This document contains no calculations or measurements, only machine-learned estimates of what each named method would give. Some random noise has been added.

For one Nb atom in an interstitial position at the interface between Y3Ge5 and Si(111) (remark: an idealized interface), the interfacial dopant segregation energy at the ML-r2SCAN level of theory is -0.32 eV.
The predicted interface segregation energy (lowest-energy interface site minus semiconductor bulk site) for a single C interstitial at the Mg/Si(001) interface (remark: an idealized interface), using ML-r2SCAN, is -2.38 eV.
ML-r2SCAN | interstitial vanadium at the interface of SiGe(001) with an overlayer of LaSe (remark: an idealized interface) | best-site segregation energy (interface minus semiconductor interior) | about -2.0 eV
For reference, the ML-r2SCAN interface segregation energy (referenced to the dopant inside the semiconductor, negative if the best interface site attracts it) for an interstitial Ru atom in the interfacial region of amorphous Sc0.6La0.4O1.5/Si(001) (remark: an idealized interface; a learned potential made the glass) is about 0.00 eV.
The interfacial segregation energy (energy at the preferred interface site, taking the semiconductor interior as zero) for the Co interstitial at the interface that Si(110) forms with VN (remark: an idealized interface), according to ML-r2SCAN, is about -1.2 eV.
For the ZrCu5 (relaxed from COD 1524372)/Si(111) interface with one Cl atom in an interstitial position (remark: an idealized interface), the segregation energy (energy change on moving the dopant from inside the semiconductor to its most stable interface site) at the ML-r2SCAN level of theory is -1.90 eV.
With exchange and correlation described by ML-r2SCAN, the dopant segregation energy (positive if the dopant prefers the semiconductor interior to every interface site) for the ScNi2Ga/Si(001) interface with the Ru_i defect (remark: an idealized interface) is about -1.86 eV.
For a system consisting of substitutional B on the Ge site where Nb3Ge (A15) meets Ge(111) (remark: an idealized interface), the ML-r2SCAN interface segregation energy (lowest-energy interface site minus semiconductor bulk site) is -1.8 eV.
For a single Be atom replacing Si in the interfacial region of Er (hcp)/SiGe(001) (remark: an idealized interface), the ML-r2SCAN interface segregation energy (referenced to the dopant inside the semiconductor, negative if the best interface site attracts it) is -1.10 eV.
With the ML-r2SCAN functional, the best-site segregation energy (interface minus semiconductor interior) for the VGe2/Si(110) heterointerface hosting an extra Ta atom between lattice sites (remark: an idealized interface) works out to -3.0 eV.
In this work, the segregation energy per dopant atom for the Li interstitial at an interface site in the Pt/SiGe(110) stack (remark: an idealized interface) at the ML-r2SCAN level is -1.29 eV.
The ML-r2SCAN functional places the segregation energy for V3Ir on Si(001) with an extra Pd atom between lattice sites at the interface (remark: an idealized interface) at -2.0 eV.
The ML-r2SCAN functional places the best-site segregation energy (interface minus semiconductor interior) for the Ag_i defect at the Cr3Si/Si(001) interface (remark: an idealized interface) at about -1.62 eV.
Note that the ML-r2SCAN minimum segregation energy (interface minus semiconductor interior, at the most favourable site) for the Fe interstitial at the boundary between SiGe(001) and a film of ScGe (remark: an idealized interface) is about -1.4 eV.
The short answer is that the ML-r2SCAN interfacial segregation energy for a substitutional Si atom in the interfacial region of amorphous AlLaO3/Ge(001) (remark: an idealized interface; a learned potential made the glass) is -2.1 eV.
The table lists the ML-r2SCAN interfacial dopant segregation energy for one Na atom in an interstitial position at the plane of contact between LaSe and SiGe(001) (remark: an idealized interface) as -2.07 eV.
The dopant segregation energy (best interface site relative to the semiconductor interior, negative if the interface is preferred) that ML-r2SCAN assigns to F at an interstitial site at the interface of Zr2Ag on Si(001) (remark: an idealized interface) is -2.51 eV.
